ML-r²SCAN+rVV10 with HSE06 band edges predicts that Si on P's site in MgCdZn2P4 (P21) (remark: further charges may be stable) has a (0/1−) acceptor level above the valence band of 0.22 eV.
ML-r²SCAN with HSE06 band edges predicts that the N$_{Se}$ defect in Cu$_{2}$GaAlSe$_{2}$S$_{2}$ (C2) (remark: further charges may be stable) has a (0/1−) acceptor level above the valence band of 0.42 eV.
ML-r²SCAN with HSE06 band edges gives the N$_{S}$ defect in SrLi$_{8}$Fe$_{2}$Co$_{2}$Se$_{2}$S$_{8}$ (R3) (remark: further charges may be stable) a (0/1−) acceptor level above the valence band of 0.98 eV.
ML-r²SCAN with HSE06 band edges predicts that the S$_{O}$ defect in SrLa$_{2}$Al$_{2}$O$_{7}$ (I4/mmm) (remark: further charges may be stable) has a (0/1−) acceptor level above the valence band of 4.64 eV.